Neural-network predictions (not first-principles results).

ML-r2SCAN+rVV10 with HSE06 band edges run on monolayer MoS2 on Cr(110) (remark: this method failed a lab check) finished: Schottky barrier to the conduction band = 0.85 eV
ML-r2SCAN with HSE06 band edges run on CaHfS3 (Pnma), Mn on Hf's site (remark: further charges may be stable) finished: (0/−1) acceptor level above the valence band = 0.71 eV
ML-r2SCAN+rVV10 run on ZnPSe3 bilayer (remark: this method failed a lab check) finished: reversible work of separation per unit interface area = 0.260 J/m²
ML-DFT (r2SCAN) run on MgThSe3 (No. 53) finished: electronic part of the relative permittivity at the r²SCAN level = 8.0
ML-hybrid DFT (HSE06) run on Ca3La3YS8 (No. 166) finished: predicted band-gap energy = 0.00 eV
ML-DFT (r2SCAN) run on stack with a mixed oxide of dysprosium (50%) and yttrium (50%) between amorphous SiO2 and amorphous HfO2 at a coverage of 3.6×10¹⁴ cations/cm² (remark: a learned potential made the glass; this method failed a lab check; the HfO2 is largely crystalline) finished: gate threshold voltage shift = -0.390 V
ML-DFT (r2SCAN) run on Li2Rh2GeO6 (No. 12) finished: electron band mass = 2.27 m₀
ML-r2SCAN+rVV10 with HSE06 band edges run on P-31m BaSb2O6(10-11) on Ia-3 Ho2O3(110) (remark: 4f levels left out) finished: valence-band edge of the film above that of the substrate = -0.99 eV